Estimates from a network trained on simulations for real and hypothetical materials:

* GeLa6P2Sb2 [P21/m, monoclinic]: ML-r²SCAN+rVV10 B0 56 GPa
* LaCoRuP2 [I-4m2]: ML-DFT (PBEsol) B0 132 GPa